Estimates, from a fitted model

Columns: ML-estimated Debye temperature Θ_D [kelvin]; ML-estimated heat of formation [eV/at.]; ML-estimated maximum zone-centre phonon frequency [THz]; ML-estimated volume per atom [Å³/atom]; ML-estimated thermal conductivity [W/(m K)]
Ca2CoMoO6 = 495, -2.52, 23.5, 11.54, 2.4
Sr0.6Ca0.4PPd3 = 226, -0.85, 10.1, 17.31, 15
CaFeAsO4F2 (No. 14) = 442, -2.40, 27.4, 12.36, 3.3
TaRuGe = 278, -0.46, 8.71, 15.17, 5.0
Yb2Sn2Ag3 = 182, -0.48, 5.47, 22.1, 18
HoPH5PdO7 = 356, -1.81, 89.1, 10.32, 1.8
SbFeO3 = 402, -1.55, 21.0, 12.80, 5.1
InFeAsO = 266, -0.87, 14.4, 16.64, 4.7
Ag3SbSe4 = 154, -0.15, 6.92, 26.0, 0.43
YSiRu = 342, -0.85, 10.6, 18.34, 13
Gd13Ca = 166, -0.04, 3.87, 34.1, 4.3
Ce4PdIn = 161, -0.52, 4.97, 29.7, 0.9
Ta0.7938Nb0.0162RhSb = 266, -0.48, 7.59, 19.66, 3.3
Na0.56Ca0.44Cu3Ru4O12 = 527, -1.20, 20.4, 10.14, 6.0
Ag3Cu16In2Sc7 = 328, -0.28, 7.79, 15.28, 34
Tl2Co3 (No. 194) = 208, 0.22, 7.32, 15.96, 7.2